monoclinic K2SeO4 (potassium selenate) (C2/m), (310) slab
functional: ML-r2SCAN+rVV10
surface formation energy: 0.37 J/m^2